crystal & symmetry & case & method & remark & result \\
\hline
Pd$_{0.4}$B$_{0.49}$P$_{0.11}$ glass & - & - & ML-r2SCAN & a learned potential made the glass; the modulus is about 15% above a fully relaxed glass's & Young's modulus 114 GPa \\
LiMgCdGaTe$_4$ & I$\bar{4}$ & - & ML-r2SCAN+rVV10 & - & shear modulus 13.7 GPa \\
La$_2$Ti$_3$FeSi$_4$ & P$\bar{4}$m2 & - & ML-r2SCAN & - & bulk modulus 98 GPa \\
Pt3In on O-terminated diamond(001) & - & - & ML-r2SCAN with HSE06 band edges & this method failed a lab check & electron injection barrier 2.47 eV \\
Rb3Na3MgI8 & Pnc2 & - & ML-r2SCAN+rVV10 & - & m$_e$* 0.36 m₀ \\
CdAl$_4$As$_4$Se & R3m & In atom occupying an Al lattice site & ML-r2SCAN with HSE06 band edges & further charges may be stable & (0/−1) defect level above the top of the valence band 2.40 eV \\
InAs(001) contacted by YPt$_2$ & - & - & ML-r2SCAN & - & interfacial energy 0.38 J m-2 \\
non-crystalline Ti$_{0.84}$Ta$_{0.16}$ & - & - & ML-r2SCAN & a learned potential made the glass; the modulus is about 15% above a fully relaxed glass's & Young's modulus 90 GPa \\
amorphous Fe73Sc27 oxynitride with 15% N & - & - & ML-r2SCAN with HSE06's shift & a learned potential made the glass; this method failed a lab check & predicted optical band gap (Tauc) 3.53 eV \\
InTaO$_4$ & P$\bar{1}$ & - & ML-r2SCANh & without LO-TO splitting & maximum zone-center phonon frequency (no LO-TO splitting) 875 cm⁻¹ \\
Li(110)/corundum-structured Al$_2$O$_3$(11$\bar{2}$0) stack & - & - & ML-r2SCAN+rVV10 with HSE06 band edges & - & electron injection barrier 2.28 eV \\
rhombohedral PdCoO$_2$(01$\bar{1}$2) contact on rhombohedral Sb$_2$TeSe$_2$(0001) & - & - & ML-r2SCAN+rVV10 with HSE06 band edges & this method failed a lab check & electron injection barrier -0.08 eV \\
monolayer Sb2Te3 on IrO2(110) & - & - & ML-r2SCAN+rVV10 & - & rigid work of separation 1.44 J m-2 \\
amorphous Ge46As20Te25Se9 & - & - & an ML model of a learned potential & - & density 5.07 g/cm³ \\
FrS & R$\bar{3}$m & - & ML-HSE06 & - & electronic dielectric constant 3.25 \\
CdNiO2 & R-3m & - & ML-r2SCAN+U & - & bulk modulus 175 GPa \\
DyNbN$_2$ & Pnma & - & ML-r2SCAN, quasi-harmonic to first order & - & α$_V$/3 at 300 K (r2SCAN) 6.5 ×10⁻⁶ K⁻¹ \\
Ni$_5$Ag (10$\bar{1}$0) & P6$_3$/mcm & - & ML-r2SCAN & - & surface energy σ 1.72 J m-2 \\
Ir(111)/TeO$_2$(101) stack & - & - & ML-r2SCAN+rVV10 with HSE06 band edges & - & electron injection barrier 2.00 eV \\
LaMn3Fe4O12 & Im-3 & (301) surface, from the bulk band edges & ML-HSE06 & - & E$_{vac}$ − E$_{VBM}$ 6.62 eV \\
Pnma GdAlO3(001) on P63/mmc Ti3SiC2(10-12) & - & - & ML-r2SCAN+rVV10 & this method failed a lab check & work of separation (WoS) 2.30 J m-2 \\
amorphous Ta67Co21Ca12 oxide & - & - & ML-r2SCAN+rVV10 & a learned potential made the glass & density 7.03 g/cm³ \\
Be(0001) on AlF3(01−12) (rhombohedral trifluoride structure) & - & - & ML-r2SCAN+rVV10 & this method failed a lab check & interfacial cleavage energy 0.29 J m-2 \\
interface of β-In$_{0.5}$Al$_{1.5}$O$_3$ with β-Al$_{0.25}$In$_{0.5}$Ga$_{1.25}$O$_3$ grown on β-In$_{0.5}$Ga$_{1.5}$O$_3$(010) & - & - & an ML model of a dielectric-dependent hybrid with spin–orbit coupling & this method failed a lab check & conduction band offset of β-Al$_{0.25}$In$_{0.5}$Ga$_{1.25}$O$_3$ with respect to β-Al$_{1.5}$In$_{0.5}$O$_3$ -1.01 eV \\
Hf$_{0.68}$Nb$_{0.16}$Si$_{0.16}$O$_{2.08}$ glass & - & - & ML-r2SCAN+rVV10 & a learned potential made the glass & Young's modulus 119 GPa \\
Ga2AsP & P-4m2 & S on P's site & ML-HSE06 & further charges may be stable & (0/−1) defect level above the top of the valence band 1.84 eV \\
CsFe$_2$Se$_3$ & Cmcm & Fe vacancy & ML-r2SCAN with HSE06 band edges & further charges may be stable & (+1/0) defect level above the top of the valence band 0.50 eV \\
c-BN(110) contacted by Pt$_3$Sn & - & - & ML-r2SCAN with HSE06 band edges & this method failed a lab check & electron injection barrier 2.79 eV \\
Pb(001) on CdF2(111) (fluorite structure) & - & - & ML-r2SCAN+rVV10 with HSE06 band edges & - & electron injection barrier 0.20 eV \\
Sr$_2$YIrCs$_6$ & P2$_1$/c & - & ML-r2SCAN & - & predicted electronic band gap 0.00 eV \\
Ca$_8$Cr$_7$WO$_{32}$ & P1 & - & ML-r2SCAN & - & shear modulus 33.7 GPa \\
Fe5RhB2O12 & P21/m & - & ML-r2SCAN+U & - & bulk modulus 193 GPa \\